According to ML-r²SCAN+rVV10 with HSE06 band edges, hexagonal BN(0001)/CaZrO3(001) has a VBO (BN relative to CaZrO3) of 0.71 eV. At the ML-r²SCAN+rVV10 with HSE06 band edges level, cubic ZnS(110)/Mg2Sn(111) shows a VBO (ZnS relative to Mg2Sn) of -2.40 eV. According to ML-r²SCAN+rVV10 with HSE06 band edges, In5Cl9(01-12)/Lu2SiO5(11-1) has a VBO (In5Cl9 relative to Lu2SiO5) of 0.65 eV. At the ML-r²SCAN+rVV10 with HSE06 band edges level, trigonal La2O3(01-11)/AgI(110) shows a VBO (La2O3 relative to AgI) of -0.92 eV.